Task: estimate the ML-DFT-r2SCAN result for Mg$_{3}$MoO$_{5}$ [P1, #1].
Answer: predicted electronic band gap 0.58 eV

Q: What does ML-r²SCAN+rVV10 give for KRb₃Sn₃As₂S₃O₆ [I4mm, no. 107]?
A: The bulk modulus K is 27.7 GPa.